These calculated values have been blurred a little, so none is exact.

The short answer is that the approximate r2SCAN ΔE_seg (AlAs bulk → interface) for Mg in place of Al or Ga at the interface of AlAs on GaAs(001) (0.78×10¹⁴ per cm²) is about -0.07 eV.
For H as an interstitial at the interface of InAs on GaSb(001) (1.33×10¹⁴ per cm²), approximate r2SCAN gives the ΔE_seg (GaSb bulk → interface) as about -0.03 eV.
Question: For Mg_Ge or Mg_Si at the Ge/Si0.25Ge0.75(001) heterointerface (1.59×10¹⁴ atoms/cm²) (remark: the alloy is an ordered stand-in), what is the ΔE_seg (Si0.25Ge0.75 bulk → interface) in approximate r2SCAN? Answer: -0.19 eV.
The E(impurity at interface) − E(impurity in bulk Ge) for S in place of Ge or Si at the interface of Ge on Si0.25Ge0.75(001) (1.59×10¹⁴ per cm²) (remark: the alloy is an ordered stand-in), according to approximate HSE06, is -0.2 eV.
With the approximate HSE06 functional, the ΔE_seg (Si0.5Ge0.5 bulk → interface) for As in place of Ge or Si at the interface of Si0.5Ge0.5 on Si(111) (1.95×10¹⁴ per cm²) (remark: the alloy is an ordered stand-in) works out to -0.05 eV.
Note that the approximate HSE06 E(impurity at interface) − E(impurity in bulk Si) for B in place of Ge or Si at the interface of Ge on Si(111) (1.95×10¹⁴ per cm²) is about -0.53 eV.
This section concerns In incorporated on Ge or Si sites at the boundary between the Si0.5Ge0.5 layer and the underlying Si(111) (1.95×10¹⁴ atoms/cm²) (remark: the alloy is an ordered stand-in), whose E(impurity at interface) − E(impurity in bulk Si) in approximate HSE06 is -0.29 eV.
Q: What is the approximate r2SCAN E(impurity at interface) − E(impurity in bulk Si) for Na as an interstitial at the interface of Ge on Si(111) (1.95×10¹⁴ per cm²)? A: -0.20 eV.
In the approximate r2SCAN description of substitutional P on the N site at the Al0.25Ga0.75N/GaN(0001) interface (2.85×10¹⁴ atoms/cm²), the ΔE_seg (GaN bulk → interface) is about 0.00 eV.
Entry for Cl as an interstitial at the interface of Al0.5Ga0.5As on GaAs(001) (1.56×10¹⁴ per cm²): approximate r2SCAN ΔE_seg (Al0.5Ga0.5As bulk → interface) = -0.09 eV.
Property: ΔE_seg (Al0.25Ga0.75N bulk → interface); system: the chlorine interstitial at the interface between Al0.25Ga0.75N and the GaN(0001) substrate (2.85×10¹⁴ atoms/cm²) (remark: a nearly equal site gives another shift); approximate r2SCAN value: about -0.12 eV.
Within the approximate HSE06 approximation, the ΔE_seg (GaAs bulk → interface) for Cd replacing Al or Ga at the interface of AlAs grown on GaAs(001) (1.56×10¹⁴ atoms/cm²) takes the value 0.0 eV.
The value we adopt for the approximate r2SCAN ΔE_seg (In0.5Al0.5As bulk → interface) of substitutional C on the As site at the In0.5Al0.5As/In0.5Ga0.5As(001) interface (1.44×10¹⁴ atoms/cm²) is -0.04 eV.
Next is C incorporated on Ge or Si sites at the boundary between the Si0.5Ge0.5 layer and the underlying Si(110) (1.19×10¹⁴ atoms/cm²) (remark: the alloy is an ordered stand-in), where approximate HSE06 puts the E(impurity at interface) − E(impurity in bulk Si) at -0.11 eV.
In approximate r2SCAN, the ΔE_seg (In0.5Ga0.5As bulk → interface) associated with substitutional N on the As site at the In0.5Al0.5As/In0.5Ga0.5As(001) interface (0.72×10¹⁴ atoms/cm²) is about -0.67 eV.
Turning to Tl_Ge at the GaAs/Ge(001) heterointerface (0.78×10¹⁴ atoms/cm²), the approximate r2SCAN E(impurity at interface) − E(impurity in bulk Ge) amounts to about -0.55 eV.
The table lists the approximate r2SCAN E(impurity at interface) − E(impurity in bulk Si) for Be incorporated on Ge or Si sites at the boundary between the Si0.75Ge0.25 layer and the underlying Si(110) (0.6×10¹⁴ atoms/cm²) (remark: the alloy is an ordered stand-in) as about -0.33 eV.
